Surrogate-model predictions

[ML-r²SCAN+rVV10] β′-TaRu (101) grown on cubic ZrO2 (110) (remark: this method failed a lab check: work of separation): work of separation (WoS) = 2.56 J/m2
[ML-r²SCAN+rVV10] rhombohedral CaPtF6 (12-32) grown on cubic BP (110): work of separation (WoS) = 0.72 J/m2
[ML-r²SCAN+rVV10] Pm-3m NdHg(111) on P63/mmc NiSb(0001): work of separation (WoS) = 2.82 J/m2
[ML-r²SCAN+rVV10] fluorite-type PtIn2 (110) grown on CrB-type NiB (010): work of separation (WoS) = 2.22 J/m2
[ML-r²SCAN+rVV10] Au (001)–Zr-terminated Zr2SnC (0001) (211 MAX type) interface (remark: this method has passed no lab check, and failed one on pairs that react): interfacial cleavage energy = 4.18 J/m2
[ML-r²SCAN+rVV10] orthorhombic PtSi (101) grown on orthorhombic V6Si5 (011): work of separation (WoS) = 3.33 J/m2
[ML-r²SCAN+rVV10] tetragonal W2B (211) grown on hexagonal Hf5Al3N (10-10): work of separation (WoS) = 4.34 J/m2
[ML-r²SCAN+rVV10] F-43m CuCl(111)A on P-3m1 Ag2BaS2(0001): work of separation (WoS) = 0.39 J/m2
[ML-r²SCAN+rVV10] Cu (001)–ZrN (110) (rock salt type) interface (remark: this method has passed no lab check, and failed one on pairs that react): interfacial cleavage energy = 2.8 J/m2
[ML-r²SCAN+rVV10] trigonal ZrTe2 (0001) grown on antifluorite K2Te (111) (remark: this method failed a lab check: work of separation): work of separation (WoS) = 0.24 J/m2
[ML-r²SCAN+rVV10] P42/mnm RuO2(110) on P4/mmm FePt(100): work of separation (WoS) = 2.8 J/m2
[ML-r²SCAN+rVV10] B2 TiTc (110) grown on hexagonal TaSi2 (10-10): work of separation (WoS) = 4.16 J/m2
[ML-r²SCAN+rVV10] C15 ZrW2 (110) grown on CrB-type TaB (010): work of separation (WoS) = 5.65 J/m2
[ML-r²SCAN+rVV10] Fm-3m ScAs(100) on Pnma YScO3(001) (remark: this method failed a lab check: work of separation): work of separation (WoS) = 1.35 J/m2
[ML-r²SCAN+rVV10] orthorhombic CaAg (010) grown on trigonal HfS2 (0001) (remark: this method failed a lab check: work of separation): work of separation (WoS) = 1.28 J/m2
[ML-r²SCAN+rVV10] cubic MgS (100) grown on tetragonal BaTe2 (101): work of separation (WoS) = 0.42 J/m2
[ML-r²SCAN+rVV10] CsCl-type TbZn (100) grown on rhombohedral Bi2Te2S (0001) (remark: this method failed a lab check: work of separation): work of separation (WoS) = 2.2 J/m2
[ML-r²SCAN+rVV10] Ag (001)–ScB2 (10−11) (aluminium diboride type) interface (remark: this method has passed no lab check, and failed one on pairs that react): interfacial cleavage energy = 2.18 J/m2
[ML-r²SCAN+rVV10] hexagonal Al5C3N (0001) grown on chalcopyrite AgAlTe2 (103): work of separation (WoS) = 0.47 J/m2
[ML-r²SCAN+rVV10] cubic YMg (110) grown on tetragonal CrO2 (100): work of separation (WoS) = 4.13 J/m2
[ML-r²SCAN+rVV10] cubic SrHg (110) grown on CsCl-type NdHg (110): work of separation (WoS) = 1.67 J/m2
[ML-r²SCAN+rVV10] tetragonal ZrSiS (001) grown on tetragonal Fe2B (001): work of separation (WoS) = 2.26 J/m2
[ML-r²SCAN+rVV10] P-6m2 MoP(0001) on P42/mnm IrO2(100): work of separation (WoS) = 4.56 J/m2
[ML-r²SCAN+rVV10] half-Heusler ZrCoBi (110) grown on cubic Mg3NF3 (100): work of separation (WoS) = 0.95 J/m2